Estimated by a model fitted to DFT

According to estimated HSE06, a complex of a Ti atom occupying a Mg site and Zr replacing a Mg atom in rock-salt MgO (remark: shallow levels aren't counted) has a transition level above valence band (+4/+3) of 2.13 eV.
At the estimated HSE06 level, a complex of N substituting for O and one N atom in an interstitial position at nearest-neighbour separation in monoclinic HfO2 (remark: shallow levels aren't counted) shows a ε(+6/+4) referenced to the valence band edge of 0.53 eV.